# Surrogate-model predictions for possibly hypothetical materials (not first-principles results)

We ran ML-r2SCAN on Sr2ZrZnGa3Ru3 (space group P4/mmm) and found that its imaginary part of the interband dielectric function at 0.75 eV is 22.4.

When AuSiSb (space group Pnma) is calculated with ML-r²SCAN+rVV10, the imaginary part of the interband dielectric function at 0.75 eV is 9.8.

We ran ML-r2SCAN on Y3ZrAu2 (space group Pmc21, No. 26) and found that its imaginary part of the interband dielectric function at 0.75 eV is 33.6.

When Sr2Ca6Zn7Ni6 (space group Cmcm, No. 63) is calculated with ML-r2SCAN, the imaginary part of the interband dielectric function at 0.75 eV is 49.3.